Machine-learning estimates, not calculations

formula	space group	case	method	remark	transition level above valence band (+2/+1) [eV]
β-Ga2O3	C2/m	S on O's site next to interstitial Ni	surrogate DFT-HSE06	shallow levels aren't counted	2.53